Machine-learning estimates, not calculations

We ran ML-estimated r2SCAN on the +2 state of Zn_int in Cu2O (cuprite) and found that its kinetic barrier to long-range diffusion is 0.32 eV.
We ran ML-estimated r2SCAN on Cl_int with charge +1 in bixbyite Y2O3 and found that its migration barrier is 1.62 eV.
When the -1 state of interstitial Ga atoms in BeO (wurtzite) is calculated with ML-predicted HSE06, the kinetic barrier to long-range diffusion is 1.24 eV.
When diffusing Ge interstitials, q = +2 in Sc2O3 (bixbyite) is calculated with estimated r2SCAN, the long-range migration barrier is 1.69 eV.
We ran ML-HSE06 on Ta interstitial in the +1 charge state in zinc-blende AlAs and found that its activation energy for migration is 1.86 eV.
When the +2 state of Ag on interstitial sites in ZnO (wurtzite) is calculated with estimated r2SCAN, the migration energy is 0.52 eV.
We ran ML-estimated r2SCAN on mobile interstitial Cu with charge +2 in wurtzite GaN and found that its migration barrier is 0.78 eV.
We ran ML-estimated HSE06 on vacancy-assisted O on As sites (with V_As) carrying total charge -2 in GaAs (zinc-blende) and found that its migration barrier is 2.7 eV.